Learned estimates of DFT results for real and hypothetical materials (not first-principles results).

When orthorhombic SrHg2Se3 [Cmc2_1] is calculated with ML-r2SCAN and r2SCAN+rVV10, the total (electronic + ionic) dielectric constant is 16.4.
When non-crystalline (SiO2)0.895(La2O3)0.105 is calculated with ML-r2SCAN meta-GGA (remark: a learned potential made the glass), the static relative permittivity is 6.87.
We ran ML-r2SCAN meta-GGA on Ni2TaAl [Pbca] and found that its formation energy per atom is -0.44 eV/atom.
When the (110) surface plane of orthorhombic Co14FeGa [Cmmm] is calculated with ML-r2SCAN meta-GGA, the specific surface energy is 2.41 J/m².
We ran ML-r2SCAN meta-GGA on tetragonal Rb2KInF6 and found that its hole effective mass is 10.1 m₀.
We ran ML-r2SCAN meta-GGA on orthorhombic Dy2Cu4BP6Rh [Cmmm] and found that its room-temperature resistivity is 42.2 μΩ·cm.
We ran ML-r2SCAN with HSE06 band edges on interstitial B in cubic InB3P4 [P-43m] (at the defect's most favorable μ limit) (remark: further charges may be stable) and found that its defect formation energy with EF halfway between the VBM and CBM is 4.54 eV.
When tetragonal Sr2MnMo3As4 [P-4m2] is calculated with ML-r2SCAN meta-GGA, the formation energy per atom is -0.60 eV/atom.
When the PbHfO3/Ba0.5Pb0.5TiO3 heterojunction, strained to BiGa0.75In0.25O3 (001) is calculated with an ML model of a dielectric-dependent hybrid + spin-orbit coupling (remark: this method failed a lab check), the conduction band offset Ec(Ba0.5Pb0.5TiO3) − Ec(PbHfO3) is -0.73 eV.
When triclinic Ti6H13 [P-1] is calculated with ML-r2SCAN+U, the formation energy per atom is -0.48 eV/atom.
We ran ML-HSE06 hybrid DFT on Sr on K's site in K2O [Fm-3m] (remark: further charges may be stable) and found that its (+/0) donor level above the valence band is 3.14 eV.
When the (001) surface plane of monoclinic BaSrCu4Te4 [P2_1/m] is calculated with ML-r2SCAN meta-GGA, the specific surface energy is 0.43 J/m².
We ran ML-r2SCAN+rVV10 on non-crystalline Ge31P16Te53 (remark: a learned potential made the glass) and found that its formation energy E_f is 0.10 eV/atom.
When Ca6HfO8 [Fm-3m] is calculated with ML-r2SCAN meta-GGA (remark: without LO-TO splitting), the highest phonon wavenumber at q = 0 (without LO–TO splitting) is 590 cm⁻¹.
When a CaCl2 (010)/ZnCO3 (10-14) junction is calculated with ML-r2SCAN+rVV10 with HSE06 band edges, the valence band offset Ev(CaCl2) − Ev(ZnCO3) is 0.20 eV.
We ran ML-r2SCAN meta-GGA on monoclinic Ba3SrSc4Fe2O12Te [Cm] and found that its formation energy per atom is -3.03 eV/atom.
When the In0.125Ga0.875As0.8125P0.1875/AlAs0.875Sb0.125 heterojunction, strained to Zn0.75Cd0.25Se (001) is calculated with ML-HSE06 + spin-orbit coupling (remark: this method failed a lab check), the valence band offset Ev(In0.125Ga0.875As0.8125P0.1875) − Ev(AlAs0.875Sb0.125) is 0.33 eV.
We ran ML-r2SCAN+rVV10 with HSE06 band edges on Pd4Se (100) deposited on LaYO3 (100) (remark: this method failed a lab check) and found that its Schottky barrier to the conduction band is 3.62 eV.
When MgCd3O4 [P-43m] is calculated with ML-r2SCAN meta-GGA, the total (electronic + ionic) dielectric constant is 9.4.
When monolayer PtTe2 on VSe2 is calculated with ML-r2SCAN+rVV10 with HSE06 band edges (remark: this method failed a lab check), the Schottky barrier to the conduction band is 0.83 eV.
We ran ML-r2SCAN+rVV10 with HSE06 band edges on Pd3B (001) deposited on SiO2 (110) (I-42d) (remark: this method failed a lab check) and found that its Schottky barrier to the conduction band is 3.63 eV.
When the SnS2 (0001)/rhombohedral Al2O3 (0001) interface, fit 2 is calculated with ML-r2SCAN+rVV10 (remark: this method failed a lab check), the work of separation per unit area is 0.43 J/m².
We ran ML-r2SCAN+rVV10 on the TiGa3 (112)/Cu2ZnSnS4 (100) interface (remark: this method failed a lab check) and found that its work of separation per unit area is 1.57 J/m².
We ran ML-r2SCAN+rVV10 on the MgPd (110)/BeSe (110) interface (remark: this method failed a lab check) and found that its work of separation per unit area is 0.87 J/m².